ML estimates.

Calculations on tetragonal Pt$_{5}$NbV$_{4}$ (space group P4/mmm, no. 123) with ML-r2SCAN meta-GGA yield a speed of sound (transverse waves) of 3.0 km/s.

With ML-r2SCAN+rVV10, we obtain for a film of rhombohedral MoS$_{2}$(0001) on η′-Cu$_{6}$Sn$_{5}$(110) a minimum atom–atom distance between film and substrate of 2.3 Å.

Calculations on the trigonal Co$_{2}$ZnF$_{6}$(10-12) surface (space group P-31m, no. 162) with ML-r2SCAN+U yield an estimated band gap at the surface of 3.4 eV.

With ML-r2SCAN+U+rVV10, we obtain for triclinic Cu$_{4}$TlTb$_{3}$Rb$_{4}$O$_{12}$ (space group P-1, no. 2) (remark: 4f moments left out) a highest magnetic moment on any atom of 0.6 μ_B.

With ML-r2SCAN+rVV10 with HSE06 band edges, we obtain for tetragonal CuAlS$_{2}$(110) with a trigonal Ge$_{2}$Sb$_{2}$Te$_{5}$(0001) overlayer, coincidence cell 2 a conduction band offset (Ge$_{2}$Sb$_{2}$Te$_{5}$ relative to CuAlS$_{2}$) of -1.8 eV.

Calculations on hexagonal Zn$_{8}$Al$_{8}$Y$_{7}$LaTe$_{16}$ (space group P-6m2, no. 187) with ML-r2SCAN meta-GGA yield a wavelength at the reflectance minimum of 548 nm.

With ML-r2SCAN meta-GGA, we obtain for the tetragonal Pd$_{9}$Li$_{7}$(111) surface (space group I4/mmm, no. 139) a mean tensile surface stress (τ$_{11}$ + τ$_{22}$)/2 of 1.2 N/m.

Calculations on the junction between SiSn (Sn content 6.25%) and ZnSTe (Te content 50%) on Si$_{0.375}$Ge$_{0.625}$(001) with ML-HSE06 + SOC yield an estimated band gap of ZnS$_{0.5}$Te$_{0.5}$ of 1.9 eV.

With ML-r2SCAN meta-GGA, we obtain for tetragonal Pr$_{2}$GeTeO$_{8}$ (space group I-4, no. 82) a band center of the strongest IR absorption of 600 cm-1.

Calculations on the tetragonal NbP(103)/orthorhombic SrZnO$_{2}$(100) interface, coincidence cell 2 with ML-r2SCAN+rVV10 with HSE06 band edges (remark: this method failed a lab check) yield a Schottky barrier to the valence band of 2.2 eV.

Calculations on monoclinic Cr$_{5}$NaTe$_{8}$ (space group C2/m, no. 12) with ML-r2SCAN+rVV10 yield a speed of sound (transverse waves) of 1.9 km/s.

With ML-r2SCAN meta-GGA, we obtain for triclinic Ir$_{3}$V$_{10}$AlCa$_{4}$ (space group P-1, no. 2) a volume of 18 A^3/atom.